Estimates for ideal, clean interfaces

| crystal | theory | work of separation [J m-2] |
|---|---|---|
| Pnma zirconium monogermanide (001) with a C2/m Ta₂Te₃ (201̄) overlayer | ML-r2SCAN+rVV10 | 0.8 |